ML estimates for materials that may not exist:

Calculations on crystalline SnN on top of a-HfO2 with ML-r2SCAN (remark: a learned potential made the glass) yield a unrelaxed work of separation of 1.07 J/m².
With ML-r2SCAN, we obtain for largely disordered ScZr on top of a-ZrO2 (remark: a learned potential made the glass) a unrelaxed work of separation of 4.92 J/m².
Calculations on largely disordered Pb3Ir on top of a-HfO2 with ML-r2SCAN (remark: a learned potential made the glass) yield a unrelaxed work of separation of 0.36 J/m².
With ML-r2SCAN, we obtain for crystalline W3Ir on amorphous SiO2 (remark: a learned potential made the glass) a unrelaxed work of separation of 1.72 J/m².
Calculations on Ir3Ta on top of a-Al2O3 with ML-r2SCAN (remark: a learned potential made the glass) yield a unrelaxed work of separation of 2.04 J/m².
With ML-r2SCAN, we obtain for crystalline MoAlC2 on top of a-HfSiO4, with 4.5 interfacial O atoms per nm² (remark: a learned potential made the glass) a unrelaxed work of separation of 1.87 J/m².
With ML-r2SCAN, we obtain for Sr3Hf on top of a-ZrO2, with 7 interfacial O atoms per nm² (remark: a learned potential made the glass) a unrelaxed work of separation of 3.32 J/m².
With ML-r2SCAN, we obtain for FeSc on top of a-HfO2 (remark: a learned potential made the glass) a unrelaxed work of separation of 3.52 J/m².
With ML-r2SCAN, we obtain for NbTa on top of a-HfO2 (remark: a learned potential made the glass) a unrelaxed work of separation of 3.24 J/m².
With ML-r2SCAN, we obtain for Sn3Al on top of a-Al2O3 (remark: a learned potential made the glass) a unrelaxed work of separation of 0.78 J/m².
With ML-r2SCAN, we obtain for ScW on top of a-ZrO2, with 2 interfacial O atoms per nm² (remark: a learned potential made the glass) a unrelaxed work of separation of 4.50 J/m².
Calculations on IrPt on amorphous ZrO2 with ML-r2SCAN (remark: a learned potential made the glass) yield a unrelaxed work of separation of 1.64 J/m².
With ML-r2SCAN, we obtain for Ru3Ca on amorphous ZrO2 (remark: a learned potential made the glass) a unrelaxed work of separation of 2.70 J/m².
Calculations on crystalline Nb3ZrC4 on top of a-Al2O3, with 7 interfacial O atoms per nm² with ML-r2SCAN (remark: a learned potential made the glass) yield a unrelaxed work of separation of 1.80 J/m².
With ML-r2SCAN, we obtain for largely disordered Hf3Ir on top of a-HfSiO4 (remark: a learned potential made the glass) a unrelaxed work of separation of 3.31 J/m².
With ML-r2SCAN, we obtain for crystalline NbZrN2 on amorphous Al2O3 with 7 O/nm² between them (remark: a learned potential made the glass) a unrelaxed work of separation of 3.96 J/m².
With ML-r2SCAN, we obtain for crystalline Nb3ZrN4 on amorphous SiO2 (remark: a learned potential made the glass) a unrelaxed work of separation of 0.69 J/m².
With ML-r2SCAN, we obtain for YTa on top of a-Al2O3 (remark: a learned potential made the glass) a unrelaxed work of separation of 3.41 J/m².
Calculations on crystalline IrW on top of a-HfO2, with 7 interfacial O atoms per nm² with ML-r2SCAN (remark: a learned potential made the glass) yield a unrelaxed work of separation of 2.47 J/m².
With ML-r2SCAN, we obtain for crystalline AlZr on top of a-Al2O3 (remark: a learned potential made the glass) a unrelaxed work of separation of 2.66 J/m².
Calculations on crystalline Ti3ScN4 on top of a-Al2O3 with ML-r2SCAN (remark: a learned potential made the glass) yield a unrelaxed work of separation of 1.25 J/m².
With ML-r2SCAN, we obtain for crystalline OsPt on amorphous Al2O3 (remark: a learned potential made the glass) a unrelaxed work of separation of 1.36 J/m².
Calculations on crystalline ZrC on top of a-ZrO2 with ML-r2SCAN (remark: a learned potential made the glass) yield a unrelaxed work of separation of 2.08 J/m².
With ML-r2SCAN, we obtain for largely disordered Sc3Pt on top of a-HfSiO4 (remark: a learned potential made the glass) a unrelaxed work of separation of 3.59 J/m².